Q: What does ML-HSE06 give for RbCeO(AsO4) (C2/c)?
A: The predicted band gap is 3.94 eV.

Task: estimate the ML-r2SCAN result for Hf4Ni4Ga2SbAl (Pm).
Answer: shear modulus 83 GPa

Q: What does ML-r²SCAN with HSE06 band edges give for a Mg dopant on an Er site in Bi2ErO4Cl (P4/mmm) (remark: further charges may be stable; 4f levels left out)?
A: The transition level above valence band (0/-1) is 0.41 eV.

Task: estimate the ML-r²SCAN+U result for FrVW2O8 (P-3m1).
Answer: mean electron mass 10.5 m_e

Task: estimate the ML-r²SCAN on a learned potential's paths result for W diffusing interstitially in WSr3Te5 (I4/mcm) (path: the easiest).
Answer: migration barrier 0.88 eV

Task: estimate the ML-r²SCAN+rVV10 with HSE06 band edges result for a spinel MgSc2S4(100)/orthorhombic Na3AgO2(001) junction.
Answer: valence offset (film less substrate) -1.35 eV

Task: estimate the ML-r²SCAN+rVV10 result for Fm-3m CaF2(111) on P-4m2 CdZnTe2(001) [zincblende (100)] (remark: this method failed a lab check).
Answer: work of separation 0.29 J/m²

Task: estimate the ML-r2SCAN result for amorphous Fe69Sc18B13 (remark: a learned potential made the glass).
Answer: density 6.16 g/cm³

Task: estimate the ML-r2SCAN result for silicon barium titanium oxide glass (Si0.5Ba0.32Ti0.18O1.68) (remark: a learned potential made the glass).
Answer: static dielectric constant 10.2

Q: What does ML-r2SCAN give for SrSiP2 (Cmc21) (remark: without LO-TO splitting)?
A: The top optical phonon is 513 cm-1.

Task: estimate the ML-r2SCAN result for the SnSc3B(110) surface (Pm-3m).
Answer: work function 2.44 eV

Task: estimate the ML-r²SCAN+rVV10 result for single-layer Bi2Se3/NiSi2(110).
Answer: unrelaxed work of separation 0.42 J/m²